Machine-learning estimates, not calculations

Within estimated r2SCAN+rVV10, Cs (110) on V6C5 (0001) is found to have a separation work of 1.1 J/m². Dy (10-11) on ZnGeN2 (100) was studied in estimated r2SCAN+rVV10 (remark: this method failed a lab check: work of separation), where its separation work equals 3.2 J/m².